Estimates from a network trained on simulations for real and hypothetical materials.

Calculations on Ga2Si2BAuO10 (P1) with ML-r²SCAN yield a mean electron effective mass of 5.8 electron masses. Calculations on the gallium antimonide–In₀.₉₃₇₅Ga₀.₀₆₂₅As₀.₇₅P₀.₂₅ heterointerface, pseudomorphic on InP(001) with ML-HSE06 with spin–orbit coupling (remark: this method failed a lab check) yield a hole barrier from the first layer into the second of 0.84 eV.